Rough figures, taken from calculations and perturbed at random

- silicon, nearest-neighbor pair of a nickel atom at an interstitial site and indium replacing a silicon atom: approximate HSE06 fixed-charge binding energy for In_Si(0) + Ni_i(0) → In_Si–Ni_i(0) 0.62 eV